## CaCuF5 [P-1, #2]
ML-r2SCAN meta-GGA results
highest magnetic moment on any atom: 1.12 μB

## SrLa3Cr3TiO12 [Pmmm, #47]
ML-r²SCAN+U results
effective mass of holes in the c direction: 6.0 m_e